Values estimated by a neural network for known or invented materials

Task: estimate the ML-DFT (r2SCAN) result for CaRuAs₂ in P4/nmm.
Answer: resistivity times mean free path along worst axis 236 ×10⁻¹⁶ Ω m²

Q: What does ML-DFT (r2SCAN) give for Sm₄AgSe₃ in Cmmm?
A: The resistivity times mean free path along worst axis is 25.9 ×10⁻¹⁶ Ω m².

Task: estimate the ML-DFT (r2SCAN) result for Sc5Zn4Ga in P4/mmm.
Answer: resistivity times mean free path along worst axis 17.4 ×10⁻¹⁶ Ω m²

Task: estimate the ML-DFT (r2SCAN) result for CaRhAsF in P4/nmm.
Answer: resistivity times mean free path along worst axis 230 ×10⁻¹⁶ Ω m²

Q: What does ML-DFT (r2SCAN) give for Fe₄Re₃Sn₂ in P6₃/mmc?
A: The resistivity times mean free path along worst axis is 26.5 ×10⁻¹⁶ Ω m².

Task: estimate the ML-DFT (r2SCAN) result for Ta₃B₂P in P6₃/mmc.
Answer: resistivity times mean free path along worst axis 38.4 ×10⁻¹⁶ Ω m²

Q: What does ML-DFT (r2SCAN) give for Sr2RhPdMg4 in Amm2?
A: The resistivity times mean free path along worst axis is 25.7 ×10⁻¹⁶ Ω m².

Task: estimate the ML-DFT (r2SCAN) result for Sc₂PdTe in Cmcm.
Answer: resistivity times mean free path along worst axis 60 ×10⁻¹⁶ Ω m²

Q: What does ML-DFT (r2SCAN) give for ZnSi₂SnPd₁₀Pb₂ in Pm?
A: The resistivity times mean free path along worst axis is 29.3 ×10⁻¹⁶ Ω m².

Task: estimate the ML-DFT (r2SCAN) result for CaSc₄Rh₅ in P4/mmm.
Answer: resistivity times mean free path along worst axis 18.7 ×10⁻¹⁶ Ω m²

Task: estimate the ML-DFT (r2SCAN) result for ZnIr₂Al₃ in P4/mmm.
Answer: resistivity times mean free path along worst axis 21.5 ×10⁻¹⁶ Ω m²

Q: What does ML-r²SCAN+U give for Cu₂RhO₂(SeO₄) in C2/c?
A: The resistivity times mean free path along worst axis is 118 ×10⁻¹⁶ Ω m².

Q: What does ML-r²SCAN+rVV10 give for NiV₂Se₄ in C2/m?
A: The resistivity times mean free path along worst axis is 214 ×10⁻¹⁶ Ω m².

Q: What does ML-DFT (r2SCAN) give for Yb₂Pd₂In in P4/mbm?
A: The resistivity times mean free path along worst axis is 20.5 ×10⁻¹⁶ Ω m².

Task: estimate the ML-DFT (r2SCAN) result for Y2Cu3 in Fdd2.
Answer: resistivity times mean free path along worst axis 22.6 ×10⁻¹⁶ Ω m²

Task: estimate the ML-DFT (r2SCAN) result for Mg₆GaCo₂Si₉Pt₁₅ in Cm.
Answer: resistivity times mean free path along worst axis 47.7 ×10⁻¹⁶ Ω m²

Task: estimate the ML-DFT (r2SCAN) result for Fe₂SiS₃ in Pm.
Answer: resistivity times mean free path along worst axis 453 ×10⁻¹⁶ Ω m²

Q: What does ML-DFT (r2SCAN) give for LiRu₇Rh₄ in P3m1?
A: The resistivity times mean free path along worst axis is 28.8 ×10⁻¹⁶ Ω m².

Q: What does ML-DFT (r2SCAN) give for SmPd₂Zn₂ in P2/m?
A: The resistivity times mean free path along worst axis is 18.8 ×10⁻¹⁶ Ω m².

Q: What does ML-DFT (r2SCAN) give for Sc₆Bi₂TeSe₃ in C2/m?
A: The resistivity times mean free path along worst axis is 42.0 ×10⁻¹⁶ Ω m².

Q: What does ML-DFT (r2SCAN) give for Cu3Ga2 in Pnma?
A: The resistivity times mean free path along worst axis is 15.1 ×10⁻¹⁶ Ω m².

Task: estimate the ML-DFT (r2SCAN) result for Nb₁₂In₁₆GaCo₈ in P4/mmm.
Answer: resistivity times mean free path along worst axis 87 ×10⁻¹⁶ Ω m²

Task: estimate the ML-DFT (r2SCAN) result for Ir₉Au₂Fe in P4/mmm.
Answer: resistivity times mean free path along worst axis 15.2 ×10⁻¹⁶ Ω m²

Task: estimate the ML-DFT (r2SCAN) result for CoPd6Te in Pbam.
Answer: resistivity times mean free path along worst axis 25.1 ×10⁻¹⁶ Ω m²

Q: What does ML-DFT (r2SCAN) give for SrMg₂In in P4/nmm?
A: The resistivity times mean free path along worst axis is 59 ×10⁻¹⁶ Ω m².

Q: What does ML-DFT (r2SCAN) give for Hf₅Ru₄Y in P4/mmm?
A: The resistivity times mean free path along worst axis is 51 ×10⁻¹⁶ Ω m².

Q: What does ML-DFT (r2SCAN) give for Zr₇Cu₇Si₈As₂Pd₇ in R3m?
A: The resistivity times mean free path along worst axis is 76 ×10⁻¹⁶ Ω m².

Q: What does ML-DFT (r2SCAN) give for V₂IrS in P6₃/mmc?
A: The resistivity times mean free path along worst axis is 17.1 ×10⁻¹⁶ Ω m².

Task: estimate the ML-DFT (r2SCAN) result for Ba₂Y₂Sn₃ in C2/m.
Answer: resistivity times mean free path along worst axis 122 ×10⁻¹⁶ Ω m²

Task: estimate the ML-DFT (r2SCAN) result for ZrPd₆In₅ in Cmmm.
Answer: resistivity times mean free path along worst axis 28.9 ×10⁻¹⁶ Ω m²

Task: estimate the ML-DFT (r2SCAN) result for HfNbGa₃Mo₄Pd₂₁ in Pnma.
Answer: resistivity times mean free path along worst axis 62 ×10⁻¹⁶ Ω m²

Task: estimate the ML-DFT (r2SCAN) result for Ba₃Ga₂Sn₂ in Immm.
Answer: resistivity times mean free path along worst axis 326 ×10⁻¹⁶ Ω m²